Predictions of a model fitted to DFT for materials that may not exist (not calculations)

Calculations on O_i in cubic NiIn2O4 in Fd-3m with ML-r2SCAN with HSE06 band edges (remark: further charges may be stable) yield a (+/0) charge transition level above the VBM of 0.92 eV.
With ML-HSE06 hybrid DFT, we obtain for Sb on Th's site in Be4ThN4 in I4/m (remark: further charges may be stable) a (+/0) charge transition level above the VBM of 1.47 eV.
With ML-r2SCAN with HSE06 band edges, we obtain for Si_Rb in orthorhombic FrRb8Ba3Np4O20 in Fmmm (remark: further charges may be stable) a (+/0) charge transition level above the VBM of 2.36 eV.
Calculations on H_i in monoclinic Ca2Sn2As3P in C2 with ML-HSE06 hybrid DFT (remark: further charges may be stable) yield a (+/0) charge transition level above the VBM of 1.10 eV.
With ML-HSE06 hybrid DFT, we obtain for F_Se in monoclinic Ag2CdGeTe3Se in Cm (remark: further charges may be stable) a (+/0) charge transition level above the VBM of 0.61 eV.
Calculations on La on Ni's site in Sr4NiO5 in I4/m with ML-r2SCAN with HSE06 band edges (remark: further charges may be stable) yield a (+/0) charge transition level above the VBM of 3.04 eV.
Calculations on Sb_Si in tetragonal Cu2CdSiTe4 in I-42m with ML-HSE06 hybrid DFT (remark: further charges may be stable) yield a (+/0) charge transition level above the VBM of 0.55 eV.
With ML-HSE06 hybrid DFT, we obtain for F_S in orthorhombic Cd4OS3 in Pmn2_1 (remark: further charges may be stable) a (+/0) charge transition level above the VBM of 1.75 eV.
Calculations on La_Sr in tetragonal Sr2CuGaO3S in P4/nmm with ML-DD-RSH-CAM (remark: further charges may be stable) yield a (+/0) charge transition level above the VBM of 2.99 eV.
With ML-HSE06 hybrid DFT, we obtain for Cu_i in monoclinic ScSe2 in C2/m (remark: further charges may be stable) a (+/0) charge transition level above the VBM of 0.96 eV.
Calculations on Sb_Te in monoclinic Bi2Te3 in C2/m with ML-r2SCAN+rVV10 with HSE06 band edges (remark: further charges may be stable) yield a (+/0) charge transition level above the VBM of 0.37 eV.
Calculations on F_Se in orthorhombic HgCd3Se4 in Pmn2_1 with ML-r2SCAN+rVV10 with HSE06 band edges (remark: further charges may be stable) yield a (+/0) charge transition level above the VBM of 1.12 eV.
With ML-r2SCAN+rVV10 with HSE06 band edges, we obtain for Mn_Th in cubic ThCoSb in F-43m (remark: further charges may be stable) a (+/0) charge transition level above the VBM of 0.31 eV.
With ML-DD-RSH-CAM, we obtain for I_Te in monoclinic SnGeTeSe in Cm (remark: further charges may be stable) a (+/0) charge transition level above the VBM of 0.39 eV.
With ML-r2SCAN+rVV10 with HSE06 band edges, we obtain for Li_i in orthorhombic CsSeCN in Pnma (remark: further charges may be stable) a (+/0) charge transition level above the VBM of 3.45 eV.